Machine-learning estimates, not calculations

| Compound | Space group | System | Theory | Result |
|---|---|---|---|---|
| α-Al2O3 | R-3c | C_O-K_i complex | ML-predicted HSE06 | binding energy (positive if they attract) (C_O(+4) + K_i(+1) → C_O–K_i(+5)) -0.88 eV |
| monoclinic HfO2 | - | vacancy of O next to interstitial Cu | surrogate HSE06 | energy gain upon v_O(0) + Cu_i(+1) → v_O–Cu_i(+1) 1.59 eV |
| HfZrO4 | Pc | nearest-neighbor pair of tungsten at a hafnium site and indium on the hafnium site, an ordered alloy | estimated HSE06 | energy released by the reaction In_Hf(0) + W_Hf(+2) → In_Hf–W_Hf(+2) 0.19 eV |
| bixbyite In2O3 | - | complex of a sodium atom occupying an indium site and a fluorine atom at an interstitial site | ML-predicted HSE06 | binding energy associated with Na_In(0) + F_i(0) → Na_In–F_i(0) 1.17 eV |
| β-Si3N4 | P63/m | 1NN complex of substitutional S on the N site with a single Ca atom replacing Si | ML-HSE06 | complex binding energy for total charge -3 -0.26 eV |
| B4 ZnO | - | Cu on Zn's site next to interstitial Ni | surrogate HSE06 | binding energy associated with Cu_Zn(0) + Ni_i(+1) → Cu_Zn–Ni_i(+1) 0.52 eV |
| antiferrodistortive SrTiO3 | - | Hf-on-Sr substitution directly beside Zr at a site normally held by Ti | estimated HSE06 | binding energy in the neutral charge state -0.02 eV |
| hexagonal La2O3 | - | complex of Mg at a La site and Sc replacing a La atom | ML-estimated HSE06 | binding energy (Fermi level at mid-gap) 0.18 eV |
| CuAu-type InGaAs2 | - | Y at a site normally held by In and B occupying one Ga site side by side, an ordered alloy | estimated HSE06 | binding energy (positive if they attract) (B_Ga(0) + Y_In(0) → B_Ga–Y_In(0)) 0.07 eV |
| hafnon (HfSiO4) | - | complex of arsenic in place of one silicon atom and zinc in place of one hafnium atom | ML-estimated HSE06 | binding energy for As_Si(+1) + Zn_Hf(0) → As_Si–Zn_Hf(+1) 0.31 eV |
| wurtzite GaN | - | Cl_i-Ga_i complex | estimated HSE06 | binding energy (positive if they attract) (Cl_i(+1) + Ga_i(+2) → Cl_i–Ga_i(+3)) 0.23 eV |
| rhombohedral perovskite LaAlO3 | - | Ta substituting for La in the first coordination shell of a single Ti atom replacing Al | ML-estimated HSE06 | binding energy associated with Ta_La(+2) + Ti_Al(+1) → Ta_La–Ti_Al(+3) -0.04 eV |
| ceria (CeO2) | Fm-3m | complex of an Ag_Ce substitution and Ge replacing a Ce atom | ML-estimated HSE06 | fixed-charge binding energy (q = -5) -0.25 eV |
| alpha-quartz SiO2 | - | extra O atom between lattice sites immediately neighbouring Te at a site normally held by O | ML-HSE06 | binding energy for Te_O(0) + O_i(-2) → Te_O–O_i(-2) 1.28 eV |
| B1 MgO | - | Be_Mg-Sb_Mg complex | surrogate HSE06 | binding energy (attraction positive) for Be_Mg(0) + Sb_Mg(+3) → Be_Mg–Sb_Mg(+3) 0.55 eV |
| alpha-CaF2 | - | Te_F-Na_i pair | estimated HSE06 | defect-pair binding energy for Te_F(+1) + Na_i(+1) → Te_F–Na_i(+2) 0.01 eV |
| ZnTe | F-43m | Hf_Zn-N_Te pair | ML-estimated HSE06 | neutral binding energy 2.19 eV |
| wurtzite AlN | - | nearest-neighbor pair of a Co interstitial and a Ga_Al substitution | ML-predicted HSE06 | binding energy (positive if they attract) (Ga_Al(0) + Co_i(+3) → Ga_Al–Co_i(+3)) 0.02 eV |
| Si-I | - | complex of Zn at a Si site and interstitial Na | estimated HSE06 | complex binding energy for total charge -1 1.12 eV |
| zinc-blende GaAs | - | Na interstitial beside a Mn_Ga substitution | surrogate HSE06 | energy gain upon Mn_Ga(0) + Na_i(+1) → Mn_Ga–Na_i(+1) 0.21 eV |
| SiGe, ordered as zinc blende (the real alloy is random) | - | complex of Bi substituting for Ge and a Na atom occupying a Si site | ML-predicted HSE06 | binding energy of the pair in charge state +1 0.58 eV |
| zinc-blende GaP | - | first-neighbour pair formed by the Li interstitial and Te substituting for P | surrogate HSE06 | binding energy of the pair in charge state +2 -0.34 eV |
| bulk 2H-WSe2 | - | extra Be atom between lattice sites immediately neighbouring P on the W sublattice | ML-HSE06 | energy released by the reaction P_W(-1) + Be_i(+2) → P_W–Be_i(+1) 1.42 eV |
| 2H-MoS2 | P63/mmc | Cl_S substitution paired with an extra, interstitial Be atom | surrogate HSE06 | binding energy (positive if they attract) (Cl_S(+1) + Be_i(+1) → Cl_S–Be_i(+2)) -0.11 eV |
| rutile TiO2 | - | Se_O-N_i complex | ML-HSE06 | binding energy associated with Se_O(+2) + N_i(+3) → Se_O–N_i(+5) 0.27 eV |
| monoclinic ZrO2 | P21/c | Ag on Zr's site next to C on Zr's site | ML-estimated HSE06 | energy released by the reaction Ag_Zr(0) + C_Zr(+1) → Ag_Zr–C_Zr(+1) 1.25 eV |
| InGaZnO4 | P2/m | Se at an O site beside a B atom occupying an In site, an ordered alloy | surrogate HSE06 | energy released by the reaction B_In(0) + Se_O(0) → B_In–Se_O(0) 0.95 eV |
| rutile SnO2 | - | Nb_Sn-Ti_Sn complex | estimated HSE06 | association energy for Nb_Sn(+1) + Ti_Sn(0) → Nb_Sn–Ti_Sn(+1) 0.17 eV |
| zinc-blende InP | - | Ge on In's site next to P on In's site | estimated HSE06 | energy lowering upon pairing, Ge_In(+1) + P_In(0) → Ge_In–P_In(+1) 0.2 eV |
| β-Ga2O3 | - | extra, interstitial Ga atom next to a N interstitial | ML-HSE06 | binding energy (positive if they attract) (Ga_i(+3) + N_i(+1) → Ga_i–N_i(+4)) -0.67 eV |
| wurtzite BeO | - | B on Be's site next to Mo on Be's site | ML-predicted HSE06 | association energy for B_Be(+1) + Mo_Be(+2) → B_Be–Mo_Be(+3) -1.21 eV |
| 4H-SiC | P63mc | interstitial F atom and a single Mn interstitial side by side | estimated HSE06 | stabilization energy of the pair in F_i(+1) + Mn_i(+1) → F_i–Mn_i(+2) 1.43 eV |